Estimates, from a fitted model

ML-estimated smallest direct gap [electronvolts]
MgZrAg2Se4: 1.71
SO: 4.12
BaCdSe2: 2.36
Ba12Ta3Sn2Bi3O20: 2.14
B0.95Al0.05N: 6.19
TiSbRh: 2.27
Al1.12Fe0.88O3: 2.77
Li1.85H0.15C2O4: 4.90
Ce3Be2Cl3O5: 3.09
GeTe3Pt: 0.80
Si0.93Sn0.07: 1.57
Ce0.8Sm0.2O3: 2.87
Mg2HfSe4 (I4/mmm): 1.80
Na2Zn4Fe4O11: 2.61
Ba3Tl2Sn2S8: 2.82
Ga2Si3N6: 5.07
Tb4Nd3Br3O9: 5.44
CaSbMo2O8: 3.64
GaP0.9Bi0.1: 1.70
SbH10C6I5N2: 2.52
K2ScAgBiBr9: 3.10
ScTe3Ge: 1.11
Sr2CdGa2Se6: 2.60
CoPt3O6: 1.11
TiSiSe3 (R-3): 1.19
Cs2Se: 3.10
Na0.75Li0.25GdO2: 5.50
Y2Ge3N6: 3.81
Sr3Ag2Sn2Se8: 1.81
La0.48Bi1.52S3: 1.36
Zn2In2Se5: 1.27
GeSe0.01Te0.99: 0.39